Surrogate-model predictions

When cubic FeCo(110) grown on cubic PbS(110) is calculated with ML-predicted r2SCAN+rVV10 (remark: this method failed a lab check: work of separation), the work of separation is 1.84 J/m². We ran ML-predicted r2SCAN+rVV10 on R-3 La4Ti3O12(10-14) on R-3m B6O(01-12) and found that its work of separation is 1.78 J/m². We ran ML-predicted r2SCAN+rVV10 on Cmce Ga(111) on C2/m CuAl(11-2) and found that its work of separation is 2.31 J/m². We ran ML-predicted r2SCAN+rVV10 on bcc Mo(110) grown on D03 Fe3Si(100) and found that its work of separation is 4.87 J/m². When orthorhombic AgCuS(010) grown on perovskite PrScO3(100) is calculated with ML-predicted r2SCAN+rVV10, the work of separation is 0.8 J/m². When cubic NiMnSb(111) grown on tetragonal Nb5Te4(100) is calculated with ML-predicted r2SCAN+rVV10, the work of separation is 1.17 J/m². We ran ML-predicted r2SCAN+rVV10 on cubic Nb3Ge(110) grown on tetragonal SrWO4(112) (remark: this method failed a lab check: work of separation) and found that its work of separation is 1.59 J/m². When L21 Co2FeAl(111) grown on cubic TiIr3(111) is calculated with ML-predicted r2SCAN+rVV10, the work of separation is 4.12 J/m².